Machine-learning estimates, not calculations

| Formula | Symmetry | System | Functional | Remark | Result |
|---|---|---|---|---|---|
| zircon-type hafnium(IV) silicate | - | complex of a Sn-for-Si substitution and a Ba-for-Hf substitution | estimated DFT-HSE06 | shallow levels aren't counted | transition level (0/2-) above E_v 1.59 eV |
| 2H-tungsten(IV) selenide | P6₃/mmc | complex of a Si-for-W substitution and an Ag-for-W substitution | ML-predicted DFT-HSE06 | shallow levels aren't counted | triple acceptor level (2-/3-) above E_v 1.25 eV |
| zinc-blende InP | F-43m | Na on In's site next to P on In's site | surrogate DFT-HSE06 | shallow levels aren't counted | donor level (+/0) above E_v 0.05 eV |
| Si2N2O | Cmc21 | O on N's site next to Ti on Si's site | surrogate DFT-HSE06 | shallow levels aren't counted | triple acceptor level (2-/3-) above E_v 6.32 eV |